Values estimated by a neural network for known or invented materials (not calculations):

Formula; Space group; Case; Method; Remark; Result
ZnP2S6; C2/c; Co on Zn's site; ML-r²SCAN with HSE06 band edges; further charges may be stable; transition level above valence band (0/-1) 2.2 eV
TaNi2(110) [I4/mmm] on cesium lead fluoride (100) [Pm-3m]; -; -; ML-r²SCAN+rVV10 with HSE06 band edges; this method failed a lab check; electron barrier 1.6 eV
MgCrO4; #13; -; ML-DD-RSH-CAM with spin-orbit coupling; -; estimated band gap 3.2 eV
platinum diselenide (0001) [P-3m1] on aluminum fluoride (11-20) [R-3c]; -; -; ML-r²SCAN+rVV10 with HSE06 band edges; this method failed a lab check; electron barrier 1.8 eV